ML-r²SCAN+rVV10 with HSE06 band edges gives a tetragonal MoSi2 (110)/rhombohedral Ca2AsI (10-14) stack (remark: this method failed a lab check) an n-type barrier height of 0.85 eV.
ML-r²SCAN+rVV10 with HSE06 band edges gives a MAX-phase Zr2InN (0001)/hexagonal LaSeF (0001) stack (remark: this method failed a lab check) an n-type barrier height of -0.13 eV.
ML-r²SCAN+rVV10 with HSE06 band edges predicts that a fcc Cu (111)/hexagonal CdS (10-10) stack (remark: this method failed a lab check) has an n-type barrier height of 0.35 eV.
ML-r²SCAN+rVV10 with HSE06 band edges gives a hexagonal LaCu2 (10-10)/cubic SiGe (110) stack (remark: this method failed a lab check) an n-type barrier height of 0.72 eV.
ML-r²SCAN+rVV10 with HSE06 band edges gives an orthorhombic CuSe2 (010)/hexagonal CuAlO2 (10-10) stack (remark: this method failed a lab check) an n-type barrier height of 2.33 eV.
ML-r²SCAN+rVV10 with HSE06 band edges gives P21/m Nb2Se3(10-1) on Fd-3m La2Sn2O7(100) (remark: this method failed a lab check) an n-type barrier height of 1.36 eV.
ML-r²SCAN+rVV10 with HSE06 band edges predicts that Pnma Ni2Si(001) on P21/c La2SiO5(010) (remark: this method failed a lab check) has an n-type barrier height of 2.43 eV.
ML-r²SCAN+rVV10 with HSE06 band edges predicts that a monoclinic CuAl (001)/rhombohedral SrNiF6 (11-20) stack (remark: this method failed a lab check) has an n-type barrier height of 0.49 eV.
ML-r²SCAN+rVV10 with HSE06 band edges gives Cmcm YSi(111) on Aea2 Si2CN4(100) (remark: this method failed a lab check) an n-type barrier height of 2.85 eV.
ML-r²SCAN+rVV10 with HSE06 band edges gives a face-centered cubic Pd (100)/cubic GaSb (100) stack (remark: this method failed a lab check) an n-type barrier height of 0.63 eV.
ML-r²SCAN+rVV10 with HSE06 band edges gives a hexagonal Ta5N6 (10-10)/monoclinic ZrO2 (11-1) stack (remark: this method failed a lab check) an n-type barrier height of 1.00 eV.
ML-r²SCAN+rVV10 with HSE06 band edges predicts that a face-centered cubic Pt (100)/orthorhombic Si2N2O (110) stack (remark: this method failed a lab check) has an n-type barrier height of 4.54 eV.
ML-r²SCAN+rVV10 with HSE06 band edges gives an orthorhombic PtSi (011)/monoclinic Nb2O5 (100) stack (remark: this method failed a lab check) an n-type barrier height of 0.20 eV.
ML-r²SCAN+rVV10 with HSE06 band edges predicts that a cubic YbHg (110)/hexagonal AlN (11-20) stack (remark: this method failed a lab check) has an n-type barrier height of 2.70 eV.
ML-r²SCAN+rVV10 with HSE06 band edges gives a B2 SmRh (100)/orthorhombic Sb2Se3 (100) stack (remark: this method failed a lab check; 4f levels left out) an n-type barrier height of 0.52 eV.
ML-r²SCAN+rVV10 with HSE06 band edges gives Fm-3m Al(110) on R-3m SrGeN2(11-20) (remark: this method failed a lab check) an n-type barrier height of 0.35 eV.